compound & symmetry & theory & onset of direct absorption at 10 per μm [eV] \\
\hline
CsZn4(BO3)3 & P2/c & ML-r²SCAN shifted to the HSE06 gap & 6.58 \\
CaNi2S3 & P41212 & ML-r²SCAN shifted to the HSE06 gap & 2.55 \\
CsCaScCl6 & P-31c & ML-r²SCAN+rVV10 shifted to the HSE06 gap & 6.08 \\
SnTeSe4 & P1 & ML-r²SCAN+rVV10 shifted to the HSE06 gap & 1.58 \\
KMnSbF6 & P312 & ML-r²SCAN+U+rVV10 shifted to the HSE06 gap & 5.75 \\
CsInCl4 & P21/c & ML-r²SCAN+rVV10 shifted to the HSE06 gap & 5.61 \\
Rb2CaBr3Cl & Amm2 & ML-r²SCAN+rVV10 shifted to the HSE06 gap & 6.55 \\
Fr2RbVBr6 & Fm-3m & ML-r²SCAN+U+rVV10 shifted to the HSE06 gap & 4.24 \\